Machine-learning estimates, not calculations

cubic SrMg(111)/D019 Ti₃Al(202̄1) stack
functional: ML-estimated r²SCAN+rVV10
interfacial work of separation: 2.1 J m⁻²

P63/mmc MoS2(0001) on R3m BaTiO3(11-20)
functional: ML-estimated r²SCAN+rVV10
interfacial work of separation: 0.4 J m⁻²

Im-3m V(110) on P4/mmm CoPt(100)
functional: ML-estimated r²SCAN+rVV10
interfacial work of separation: 5.3 J m⁻²

orthorhombic BaI₂(001)/orthorhombic GeF₂(101) stack
functional: ML-estimated r²SCAN+rVV10
interfacial work of separation: 0.4 J m⁻²

D019 Ti₃Al(0001)/face-centered cubic Au(110) stack
functional: ML-estimated r²SCAN+rVV10
interfacial work of separation: 3.6 J m⁻²

monoclinic Nb₆C₅(110)/L-Mg₂NF(101) stack
functional: ML-estimated r²SCAN+rVV10
remark: this method failed a lab check: work of separation
interfacial work of separation: 1.4 J m⁻²

cubic LaPd₃(111)/rhombohedral SnSb₂Te₄(0001) stack
functional: ML-estimated r²SCAN+rVV10
remark: this method failed a lab check: work of separation
interfacial work of separation: 1.3 J m⁻²

rhombohedral Ca₂AsI(0001)/TiO₂(100) (P4₂/mnm) stack
functional: ML-estimated r²SCAN+rVV10
interfacial work of separation: 0.2 J m⁻²

P6/mmm NbB2(0001) on Fm-3m ZrO2(111)
functional: ML-estimated r²SCAN+rVV10
remark: this method failed a lab check: work of separation
interfacial work of separation: 2.3 J m⁻²

P42/mnm TaO2(110) on P-3m1 Ge2As2Te5(0001)
functional: ML-estimated r²SCAN+rVV10
remark: this method failed a lab check: work of separation
interfacial work of separation: 0.7 J m⁻²

P21212 Pd7Se4(010) on I4/m Ga2Te5(100)
functional: ML-estimated r²SCAN+rVV10
remark: this method failed a lab check: work of separation
interfacial work of separation: 1 J m⁻²

cubic YSe(100)/orthorhombic LaInO₃(100) stack
functional: ML-estimated r²SCAN+rVV10
remark: this method failed a lab check: work of separation
interfacial work of separation: 1.6 J m⁻²

orthorhombic IrGe(011)/face-centered cubic Rh(100) stack
functional: ML-estimated r²SCAN+rVV10
interfacial work of separation: 3.6 J m⁻²

I4/mmm TiAl3(112) on P-31m CaSb2O6(10-12)
functional: ML-estimated r²SCAN+rVV10
remark: this method failed a lab check: work of separation
interfacial work of separation: 2.2 J m⁻²

P42/mnm RuO2(100) on Pm-3m ZrRh3(110)
functional: ML-estimated r²SCAN+rVV10
interfacial work of separation: 3.4 J m⁻²

TiAl3-type NbGa₃(001)/orthorhombic perovskite SrNbO₃(101) stack
functional: ML-estimated r²SCAN+rVV10
interfacial work of separation: 1.9 J m⁻²

Pmmn Cu3Al(001) on Fd-3m YNi2(111)
functional: ML-estimated r²SCAN+rVV10
interfacial work of separation: 3.3 J m⁻²

monoclinic SrBiO₃(101̄)/half-Heusler LiAlSi(110) stack
functional: ML-estimated r²SCAN+rVV10
interfacial work of separation: 3.2 J m⁻²

Cc Cu2SiS3(010) on Fd-3m ZnAl2S4(110)
functional: ML-estimated r²SCAN+rVV10
interfacial work of separation: 0.7 J m⁻²

orthorhombic Hf₃AlN(010)/orthorhombic Ca₂Ge(100) stack
functional: ML-estimated r²SCAN+rVV10
remark: this method failed a lab check: work of separation
interfacial work of separation: 1.8 J m⁻²

cubic SrPd₂(100)/tetragonal Ca₂ZnN₂(001) stack
functional: ML-estimated r²SCAN+rVV10
remark: this method failed a lab check: work of separation
interfacial work of separation: 1.2 J m⁻²

cubic PdCu₃(100)/orthorhombic NbB(010) stack
functional: ML-estimated r²SCAN+rVV10
interfacial work of separation: 4.1 J m⁻²

orthorhombic Ir₃Si₄(100)/orthorhombic La₃TaO₇(001) stack
functional: ML-estimated r²SCAN+rVV10
remark: this method failed a lab check: work of separation
interfacial work of separation: 2.2 J m⁻²

cubic LaNi₂(111)/rhombohedral B₆P(0001) stack
functional: ML-estimated r²SCAN+rVV10
remark: this method failed a lab check: work of separation
interfacial work of separation: 3.1 J m⁻²